Surrogate-model predictions for materials that may not exist (not first-principles results)

BaSnNbN$_{3}$ in C2 by ML-GW (G0W0 from r2SCAN) → predicted E$_{gap}$ 2.42 eV